compound	space group	functional	resistivity ρ at 300 K [μΩ cm]
Ru2CuZrBa2	R3	ML-PBEsol+SOC	65
Pb2Mg2La	P4/nmm	ML-r2SCAN	33.9
ThVBi6Ir2	Pmc21	ML-r2SCAN	132
Cu3CoSr4	Pmm2	ML-r2SCAN	33.7
LaHf2	P-3m1	ML-r2SCAN	71
SiMg2Zn3	P6/mmm	ML-r2SCAN	11.8
PrPd2Ga2	P4/nmm	ML-r2SCAN	55
CuCo7Fe4In4	P2/c	ML-r2SCAN	12.7